# Estimates from a network trained on simulations for materials that may not exist

YAlO2 (Cmcm), V_O migration, path: the easiest
functional: ML-r2SCAN on a learned potential's paths
E_m: 1.85 eV